Estimates for ideal, clean interfaces

We ran ML-r2SCAN+rVV10 on RuO2(101)/PdHg(110) and found that its work of separation is 1.2 J m⁻². We ran ML-r2SCAN+rVV10 on In4Se3(100)/Bi2OS2(001) and found that its work of separation is 0.5 J m⁻².